Estimates for ideal, clean interfaces

cubic CoS2(100)/cubic Li2O(111) interface
functional: ML-predicted r²SCAN+rVV10
remark: this method failed a lab check: work of separation
ideal work of separation (W_sep): 0.5 J m-2

P-6m2 LiPd(10-10) on Pm-3m TiRu(100)
functional: ML-predicted r²SCAN+rVV10
ideal work of separation (W_sep): 3.9 J m-2

cubic PdAs2(100)/hexagonal MgB2(10-11) interface
functional: ML-predicted r²SCAN+rVV10
ideal work of separation (W_sep): 1.7 J m-2

R-3c Ga2O3(10-11) on P-3m1 TiS2(0001)
functional: ML-predicted r²SCAN+rVV10
ideal work of separation (W_sep): 0.4 J m-2

Y(0001) on Mo2C(110) (ζ-Fe2N type)
functional: ML-predicted r²SCAN+rVV10
remark: this method has passed no lab check, and failed one on pairs that react
separation work: 3.6 J m-2

cubic Pd13Te3(100)/tetragonal PrOCl(001) interface
functional: ML-predicted r²SCAN+rVV10
remark: this method failed a lab check: work of separation
ideal work of separation (W_sep): 0.6 J m-2

cubic AlAs(111)A/hexagonal SrIn2P2(0001) interface
functional: ML-predicted r²SCAN+rVV10
ideal work of separation (W_sep): 1.2 J m-2

cubic SmRh(110)/cubic LiTl(111) interface
functional: ML-predicted r²SCAN+rVV10
ideal work of separation (W_sep): 1.7 J m-2

orthorhombic NiSi(001)/rhombohedral RbLuO2(10-14) interface
functional: ML-predicted r²SCAN+rVV10
remark: this method failed a lab check: work of separation
ideal work of separation (W_sep): 1.2 J m-2

tetragonal MnPd(001)/hexagonal YCu5(10-10) interface
functional: ML-predicted r²SCAN+rVV10
ideal work of separation (W_sep): 3.2 J m-2

cubic FeRh(100)/hexagonal Ti2GaN(0001) interface
functional: ML-predicted r²SCAN+rVV10
ideal work of separation (W_sep): 4.3 J m-2

tetragonal Ag2BaGeS4(001)/orthorhombic Ag2BaSnS4(001) interface
functional: ML-predicted r²SCAN+rVV10
ideal work of separation (W_sep): 0.6 J m-2